# Approximate values from a learned model for materials that may not exist (not calculations)

ML-DFT (r2SCAN) run on Pd7Sc3Si4 (C2/m) (remark: probably metallic, and in good metals electrons carry most of the heat) finished: minimum lattice thermal conductivity = 0.99 W/mK
ML-DFT (r2SCAN) run on Ho3InS6 (Pnnm) finished: minimum lattice thermal conductivity = 0.736 W/mK
ML-DFT (r2SCAN) run on HfZr4C4 (I4/m) (remark: probably metallic, and in good metals electrons carry most of the heat) finished: minimum lattice thermal conductivity = 1.47 W/mK
ML-DFT (r2SCAN) run on Ba4Bi3AlO12 (Im-3m) (remark: probably metallic, and in good metals electrons carry most of the heat) finished: minimum lattice thermal conductivity = 1.11 W/mK
ML-r2SCAN+rVV10 run on In2Ba3Se6 (C2/c) finished: minimum lattice thermal conductivity = 0.362 W/mK
ML-DFT (r2SCAN) run on GaRhGe (I4/mmm) (remark: probably metallic, and in good metals electrons carry most of the heat) finished: minimum lattice thermal conductivity = 0.84 W/mK
ML-DFT (r2SCAN) run on Sb2OTe2 (R-3m) finished: minimum lattice thermal conductivity = 0.412 W/mK
ML-DFT (r2SCAN) run on Al3AgAs4Ir2Pb4O24 (R32) finished: minimum lattice thermal conductivity = 1.13 W/mK
ML-DFT (r2SCAN) run on Pd6GeOs (Imma) (remark: probably metallic, and in good metals electrons carry most of the heat) finished: minimum lattice thermal conductivity = 0.800 W/mK
ML-DFT (r2SCAN) run on Rh5Sc (Cmmm) (remark: probably metallic, and in good metals electrons carry most of the heat) finished: minimum lattice thermal conductivity = 1.17 W/mK
ML-DFT (r2SCAN) run on BiIn2Mg3 (P4/mmm) (remark: probably metallic, and in good metals electrons carry most of the heat) finished: minimum lattice thermal conductivity = 0.386 W/mK
ML-DFT (r2SCAN) run on La2Y3Zn2In4Ni3 (P21/c) (remark: probably metallic, and in good metals electrons carry most of the heat) finished: minimum lattice thermal conductivity = 0.612 W/mK